{"formula": "IrLiO4", "sg": "P2_1/c", "case": "(011) face", "xc": "ML-r2SCAN", "work function Φ [eV]": 6.48}
{"formula": "Re5Si5B4", "sg": "C2/c", "case": "(20-1) surface", "xc": "ML-r2SCAN", "work function Φ [eV]": 4.91}